Machine-learning estimates, not calculations

According to ML-estimated r²SCAN+rVV10, the P-3m1 TiSe2(0001)/Fd-3m Ag2MoO4(110) interface (remark: this method failed a lab check: work of separation) has a work of separation W_sep of 0.5 J/m2.
According to ML-estimated r²SCAN+rVV10, the Fm-3m Ni(100)/Pnma ZrGe(110) interface has a work of separation W_sep of 3.37 J/m2.
According to ML-estimated r²SCAN+rVV10, the P-3m1 Zr5Te6(10-11)/Fm-3m AcH2(110) interface has a work of separation W_sep of 1.17 J/m2.
At the ML-estimated r²SCAN+rVV10 level, the P63/mmc Pt2B(10-10)/R-3 CaSnF6(01-12) interface (remark: this method failed a lab check: work of separation) shows a work of separation W_sep of 0.64 J/m2.
At the ML-estimated r²SCAN+rVV10 level, P-4m2 InGaP2(112) [zincblende (110)] on I-42d ZnSnP2(110) shows a work of separation W_sep of 1.86 J/m2.
At the ML-estimated r²SCAN+rVV10 level, the Pmmn Ag3Sn(001)/P41212 TeO2(101) interface (remark: this method failed a lab check: work of separation) shows a work of separation W_sep of 0.53 J/m2.
At the ML-estimated r²SCAN+rVV10 level, the Cmcm Nb2B3(010)/R-3 Y6WO12(01-12) interface (remark: this method failed a lab check: work of separation) shows a work of separation W_sep of 1.74 J/m2.
At the ML-estimated r²SCAN+rVV10 level, the Immm Li2PdO2(001)/Pnma SrH2(011) interface shows a work of separation W_sep of 0.88 J/m2.
According to ML-estimated r²SCAN+rVV10, the molybdenum disilicide-type WSi2(101)/Au(111) interface (remark: this method has passed no lab check, and failed one on pairs that react) has a work of separation W_sep of 2.42 J/m2.
At the ML-estimated r²SCAN+rVV10 level, the C2/m Ta2Te3(20-1)/Pm-3m MgPd(110) interface shows a work of separation W_sep of 1.02 J/m2.
At the ML-estimated r²SCAN+rVV10 level, the Pnma TiB(210)/P-6m2 NbN(10-10) interface shows a work of separation W_sep of 3.22 J/m2.
According to ML-estimated r²SCAN+rVV10, the P63/mmc CuS(0001)/P42/nmc Nb4O5(201) interface has a work of separation W_sep of 1.76 J/m2.
According to ML-estimated r²SCAN+rVV10, the Pm-3m MgAg(100)/Pm-3m VTc(110) interface has a work of separation W_sep of 2.66 J/m2.
According to ML-estimated r²SCAN+rVV10, the I-42d SiO2(100)/R-3m RbErO2(0001) interface has a work of separation W_sep of 0.62 J/m2.
At the ML-estimated r²SCAN+rVV10 level, the Pm-3m ThTe(100)/Fd-3m CoCr2O4(100) interface (remark: this method failed a lab check: work of separation) shows a work of separation W_sep of 4.7 J/m2.
According to ML-estimated r²SCAN+rVV10, the I4/mmm Pt2Si(101)/Fm-3m Au(100) interface has a work of separation W_sep of 2.39 J/m2.